| Crystal | Symmetry | System | Functional | Formation enthalpy [eV] |
|---|---|---|---|---|
| CoGa26N27 | F-43m | neutral point defect Va_N, under nitrogen-rich conditions | ML-DFT-r2SCAN | 1.7 |
| Hf6N5 | P3112 | neutral N vacancy, N-rich | ML-DFT-r2SCAN | 3.5 |
| Rb3BaU3Zn2O12 | I4mm | neutral O vacancy, O-rich | ML-DFT-r2SCAN | 4.6 |
| BaIrSn6 | I422 | neutral point defect Va_Ba, under barium-rich conditions | ML-DFT-r2SCAN | 3.0 |
| Cr5Pb3 | I4/mcm | neutral point defect Va_Cr, under chromium-rich conditions | ML-DFT-r2SCAN | -0.1 |
| Li6PuHf2N6 | P-31m | neutral N vacancy, N-rich | ML-DFT-r2SCAN | 3.6 |
| NaLiMgSe2 | I-4m2 | neutral point defect Va_Se, under selenium-rich conditions | ML-DFT-HSE06 | 4.3 |
| CaLaSi | F-43m | neutral point defect Va_Ca, under calcium-rich conditions | ML-DFT-r2SCAN | 0.7 |
| ScZnIn2 | P4/mmm | neutral point defect Va_Sc, under scandium-rich conditions | ML-DFT-r2SCAN | 2.0 |
| NaAlSnP2 | Pnma | neutral point defect Va_Al, under aluminum-rich conditions | ML-r²SCAN+rVV10 | 3.4 |
| Mo32SeS63 | P3m1 | neutral point defect Va_S, under sulfur-rich conditions | ML-r²SCAN+rVV10 | 2.7 |
| C13H9NO4 | P-1 | neutral point defect Va_C, under carbon-rich conditions | ML-DFT-r2SCAN | 0.3 |